Estimated by a model fitted to DFT

ML-HSE06 predicts that B on Si's site next to Hf on Si's site in α-quartz SiO2 has a E_B (neutral) of 0.52 eV.